## orthorhombic Ag$_2$CdGeS$_4$ (Pmn2$_1$, orthorhombic)
ML-r2SCAN+rVV10 results
E$_{form}$: -0.4 eV/atom

## Cu(NO3)2 (Pmc21)
ML-r2SCAN+U+rVV10 results
E$_{form}$: -0.4 eV/atom

## SrBiS(BS3) (C2/m)
ML-r2SCAN results
E$_{form}$: -1.0 eV/atom

## tetragonal Zr$_2$SiPSe$_2$ (P$\bar{4}$m2, tetragonal)
ML-r2SCAN results
E$_{form}$: -1.3 eV/atom

## trigonal Ti$_2$Cu$_4$Zn$_3$ (P$\bar{3}$m1, trigonal)
ML-r2SCAN results
E$_{form}$: -0.1 eV/atom

## cubic YbF$_2$ (ytterbium(II) fluoride) (Fm$\bar{3}$m, cubic)
ML-r2SCAN results
E$_{form}$: -3.9 eV/atom

## tetragonal FeNi$_6$Si (P4/mmm, tetragonal)
ML-r2SCAN results
E$_{form}$: -0.2 eV/atom

## CuCdSiO4 (P4122)
ML-HSE06 results
E$_{form}$: -1.7 eV/atom

## C5H12N2O3 (P2/c)
ML-r2SCAN+rVV10 results
E$_{form}$: -0.5 eV/atom

## monoclinic La$_4$GeP$_2$Se (P2/m, monoclinic)
ML-r2SCAN+rVV10 results
E$_{form}$: -1.8 eV/atom

## monoclinic Ba$_2$Si$_3$O$_8$ (dibarium trisilicate) (P2$_1$/c, monoclinic)
ML-r2SCAN0 results
E$_{form}$: -3.2 eV/atom

## hexagonal Sn$_3$Fe$_4$Al$_5$ (P$\bar{6}$m2, hexagonal)
ML-r2SCAN results
E$_{form}$: 0.0 eV/atom